Machine-learning estimates, not calculations

[estimated r2SCAN+rVV10] SiTe2(0001)/NdCd(100): ideal work of separation (W_sep) = 2.53 J/m2
[estimated r2SCAN+rVV10] InBi(001)/Nb2Se(001): ideal work of separation (W_sep) = 0.6 J/m2